Machine-learning estimates, not calculations

compound & method & remark & W$_{sep}$ [J/m2] \\
\hline
interface between Pb (111) and MgWO$_{4}$ ($\bar{1}$11) (wolframite type) & estimated r2SCAN+rVV10 & this method failed a lab check: a work of adhesion's change between two substrates & 0.35 \\
Fm-3m Co2FeAl(110) on Cmc21 HfGeTe4(010) & estimated r2SCAN+rVV10 & this method failed a lab check: work of separation & 1.03 \\
R-3m Ge4As2Te7(0001) on P4/nmm BiOF(001) & estimated r2SCAN+rVV10 & - & 0.31 \\
cubic LaMg (110)/orthorhombic Ge$_{2}$ON$_{2}$ (110) stack & estimated r2SCAN+rVV10 & this method failed a lab check: work of separation & 3.18 \\
cubic FeNi$_{3}$ (111)/hexagonal La (0001) stack & estimated r2SCAN+rVV10 & - & 3.41 \\
I4/mmm In(110) on C2/m As2Te3(001) & estimated r2SCAN+rVV10 & this method failed a lab check: work of separation & 0.49 \\
P63/mmc Ti2AlC(0001) on I4/mcm CoSn2(110) & estimated r2SCAN+rVV10 & - & 3.53 \\
interface between Ga (010) and PbWO$_{4}$ (101) (scheelite type) & estimated r2SCAN+rVV10 & this method failed a lab check: a work of adhesion's change between two substrates & 0.51 \\
tetragonal IrO$_{2}$ (100)/cubic LaRh$_{2}$ (110) stack & estimated r2SCAN+rVV10 & - & 4.02 \\
cubic ZrN (100)/hexagonal Ti$_{2}$GaN (10$\bar{1}$1) stack & estimated r2SCAN+rVV10 & - & 1.84 \\
interface between Os (0001) and ZrSi (210) (FeB type) & estimated r2SCAN+rVV10 & this method has passed no lab check, and failed one on pairs that react & 3.94 \\
orthorhombic Ru$_{5}$Si$_{3}$ (110)/cubic SrCl$_{2}$ (110) stack & estimated r2SCAN+rVV10 & this method failed a lab check: work of separation & 0.75 \\
cubic ZnSe$_{2}$ (110)/cubic RbCaF$_{3}$ (110) stack & estimated r2SCAN+rVV10 & - & 0.88 \\
hexagonal PtSn (10$\bar{1}$1)/cubic LiTl (100) stack & estimated r2SCAN+rVV10 & - & 2.15 \\
P63/mmc Ho(0001) on Pm-3m VIr3(110) & estimated r2SCAN+rVV10 & - & 4.96 \\
cubic Cu$_{3}$TaS$_{4}$ (110)/cubic Cu$_{3}$NbSe$_{4}$ (110) stack & estimated r2SCAN+rVV10 & - & 1.38 \\